Every entry in this file is a machine-learned estimate of what the listed functional would return, not a calculated or measured result. Some random noise has been added.

Here the interstitial trapping energy (energy before capture minus energy after, neutral charge states throughout) for a single sulfur interstitial added to a monovacancy with two Se substituted in its first shell in diamond-cubic Ge (Fd-3m) is given by ML-HSE06 as 2.7 eV.
For the pairing energy (isolated defects minus complex) for neutral defects of Zr in an interstitial position complexed with Pd in an interstitial position (Zr_i–Pd_i) in 2H-WSe2 (No. 194), ML-HSE06 yields 0.72 eV.
The ML-HSE06 value of the E_b (energy cost of separating the pair) for neutral pair from neutral constituents for interstitial O next to interstitial Zr in zinc-blende SiGe (F-43m, an ordered alloy) is 0.7 eV.
The value we adopt for the ML-r²SCAN segregation energy (final minus initial energy as the dopant leaves the semiconductor interior for the best interface site) of an extra tantalum atom between lattice sites at the V₃Ge/silicon (111) interface (remark: an idealized interface) is -2.4 eV.
Applied to hafnium at an interstitial site added to a cluster of two Zn substituted next to a vacancy in diamond-cubic Ge (Fd-3m), ML-HSE06 gives the interstitial trapping energy (energy before capture minus energy after, neutral charge states throughout) as 2.2 eV.
ML-r²SCAN puts the best-site segregation energy for the fluorine interstitial sitting between the rhenium film and the silicon (111) surface (remark: an idealized interface) at about -1.1 eV.
Entry for an arsenic vacancy complexed with manganese in an interstitial position in cubic BAs (F-43m): ML-HSE06 binding energy (positive if they attract) (between neutral defects) = 4.43 eV.
Note on a Bi–S defect pair (Bi<sub>Ge</sub>–S<sub>i</sub>) in zinc-blende Si<sub>0.5</sub>Ge<sub>0.5</sub> (F-43m, #216, ordered mixed crystal): binding energy (positive if they attract) (between neutral defects) with ML-HSE06 is about 0.9 eV.
